- Bi2 O3 (Pnma), (100) surface: ML-r2SCAN+rVV10 VBM depth below vacuum 5.37 eV